solid solution of scandium in aluminum at a temperature of 700 K by ML-r2SCAN => grain boundary segregation free energy -0.37 eV
tetragonal Ag₂InBSe₄ [I4̄, tetragonal], antisite In on the Ag sublattice, growth conditions giving the lowest defect formation energy by ML-r²SCAN with HSE06 band edges (remark: further charges may be stable) => formation energy ΔEf with the Fermi level at the center of the bandgap 1.61 eV
antiperovskite Sr₃GeO [Pnma, orthorhombic], Li incorporated on the Sr sublattice by ML-HSE06 (remark: further charges may be stable) => (+/0) CTL above the VBM 0.01 eV
C2H12F6N2O6As2U2 [P-1] by ML-HSE06 => optical permittivity ε_opt 2.76